| Compound | Space group | Method | CBM effective mass [mₑ] |
|---|---|---|---|
| AsO6Sc3 | P-1, No. 2 | ML-r2SCAN+rVV10 | 1.96 |